Surrogate-model predictions

Compound, Space group, System, Functional, Remark, Result
2H-MoS₂, P6₃/mmc, Be–Mo complex (Be_Mo–Moᵢ), surrogate HSE06, -, binding energy (positive if they attract) (Fermi level at the conduction band's bottom) 2.63 eV
low quartz (SiO₂), -, Sb–K complex (Sb_Si–Kᵢ), surrogate HSE06, shallow levels aren't counted, transition level below conduction band (0/-2) 0.75 eV
bixbyite Sc₂O₃, -, "V_O-mediated Te_O diffusion, q = +2", ML-estimated HSE06, -, migration barrier 2.49 eV
wurtzite BeO, -, "V_Be-mediated Zr_Be diffusion, q = -2", estimated r2SCAN, -, migration barrier 2.53 eV
wurtzite AlN, -, As–Nb complex (AsN–NbAl), ML-estimated HSE06, -, binding energy (positive if they attract) (between neutral defects) 0.72 eV
cubic Y₂O₃, -, Zr–Mn complex (Zr_Y–Mnᵢ), ML-HSE06, -, binding energy (positive if they attract) (Zr_Y(+1) + Mn_i(+2) → Zr_Y–Mn_i(+3)) -0.34 eV
hafnium oxide (HfO₂), Pca2₁, P–H complex (P_O–Hᵢ), ML-HSE06, shallow levels aren't counted, transition level below conduction band (+2/0) 3.67 eV
tetragonal ZrO₂, -, "interstitial Ta diffusion, q = +1", estimated r2SCAN, -, migration barrier 1.96 eV
4H-SiC, -, Bi–N complex (BiSi–NSi), ML-predicted HSE06, shallow levels aren't counted, transition level above valence band (0/-1) 2.73 eV
Cu2O, Pn-3m, Na on Cu's site next to S on O's site, ML-predicted HSE06, shallow levels aren't counted, transition level below conduction band (+2/+1) 1.95 eV
rutile GeO₂, -, Mg–Sr complex (MgGe–SrGe), ML-HSE06, shallow levels aren't counted, transition level above valence band (-2/-3) 2.21 eV
bixbyite In₂O₃, -, S–Ni complex (S_O–Niᵢ), ML-HSE06, shallow levels aren't counted, transition level above valence band (+1/0) 2.38 eV